Surrogate-model predictions for materials that may not exist (not simulated directly):

samarium silver antimonide SmAgSb$_2$ [P4/nmm, tetragonal], (112) slab by ML-r2SCAN meta-GGA → surface energy 0.8 J/m2
EuCd$_{11}$ intermetallic [I4$_1$/amd, tetragonal], (100) slab by ML-r2SCAN meta-GGA → surface energy 0.7 J/m2
(010)-oriented Zn$_3$Fe$_2$SiS$_8$ surface [Pc, monoclinic] by ML-r2SCAN meta-GGA → surface energy 0.4 J/m2
(010)-oriented AlLu₂Tl₃Cl₁₈ surface [P2₁2₁2, orthorhombic] by ML-r2SCAN meta-GGA → surface energy 0.1 J/m2
(102)-oriented CsC$_2$O$_2$ surface [P2$_1$/c, monoclinic] by ML-r2SCAN+rVV10 → surface energy 0.3 J/m2
SrRh$_2$Al intermetallic [P6$_3$/mmc, hexagonal], (10-10) slab by ML-r2SCAN meta-GGA → surface energy 1.3 J/m2
samarium oxide SmO [Fm-3m, cubic], (100) slab by ML-DFT (PBEsol) → surface energy 1.0 J/m2
BaGaAl intermetallic [P6$_3$/mmc, hexagonal], (10-12) slab by ML-r2SCAN meta-GGA → surface energy 0.7 J/m2
CaTi$_2$NbIn$_2$ intermetallic [P-3m1, trigonal], (01-12) slab by ML-r2SCAN meta-GGA → surface energy 1.3 J/m2
Sr$_2$AgZn$_3$ intermetallic [Cm, monoclinic], (40-3) slab by ML-r2SCAN meta-GGA → surface energy 0.7 J/m2
(111)-oriented K$_7$SrCu$_8$O$_{15}$N surface [P1, triclinic] by ML-r2SCAN meta-GGA → surface energy 0.4 J/m2
beryllium gallium oxide Be$_2$Ga$_2$O$_5$ [Ima2, orthorhombic], (211) slab by ML-r2SCAN meta-GGA → surface energy 1.2 J/m2
Y4CuSn8 [Pmm2], (101) surface by ML-r2SCAN meta-GGA → surface energy 0.9 J/m2
Mo$_3$Y$_2$ intermetallic [Pnma, orthorhombic], (201) slab by ML-r2SCAN meta-GGA → surface energy 1.7 J/m2
Mg2Ta5Tl3ZnO18 [C2/c], (20-1) surface by ML-r2SCAN+U → surface energy 0.9 J/m2
CsKSn2I6 [P4/mbm], (110) surface by ML-r2SCAN+rVV10 → surface energy 0.2 J/m2